# Estimates from a network trained on simulations for known or invented materials

Crystal	Space group	Case	Functional	Remark	Result
Mg4GeC	R-3m	evaluated at temperature T = 300 K	ML-DFT-r2SCAN	-	median phonon group velocity (heat-carrying modes) 3.76 km/s
NaPrMo2O8	I-4	-	ML-DFT-r2SCAN	-	phonon free energy F_ph(200 K) 54.2 meV/atom
amorphous W79B21 oxynitride with 31% N	-	-	ML-r2SCAN+rVV10	a learned potential made the glass	cation coordination number (mean) 4.78
Ca12Zr4AlIr	Pnma	-	ML-DFT-r2SCAN	-	transport spin polarization P_t -8 %